Approximate values from a learned model for materials that may not exist (not first-principles results)

Calculations on Fddd Sc2Se3(001) on F-43m CdS(110) with ML-r²SCAN+rVV10 with HSE06 band edges yield a VBO (Sc2Se3 − CdS) of 1.0 eV.